Machine-learning estimates, not calculations

ML-HSE run on sapphire (alumina), F on the O site adjacent to a vanadium interstitial defect (remark: shallow levels aren't counted) finished: trap level E_t − E_v (-1/0) = 7.06 eV
surrogate HSE06 run on 4H-SiC, Ti at a Si site paired with a C_i interstitial finished: binding energy, neutral complex from neutral partners = 1.17 eV
surrogate HSE06 run on monoclinic ZrO2 [P21/c], C on O's site next to Cd on Zr's site finished: complex binding energy for total charge -4 = -0.82 eV
ML-estimated HSE06 run on polar orthorhombic HfO2, nearest-neighbor pair of silicon on the oxygen site and substitutional carbon on the hafnium sublattice finished: binding energy evaluated at the conduction band's bottom = 0.76 eV